# ML estimates for materials that may not exist

With ML-r2SCAN meta-GGA, we obtain for HfRuPtGa (space group I-4m2, No. 119) a plasma frequency of 5.06 eV.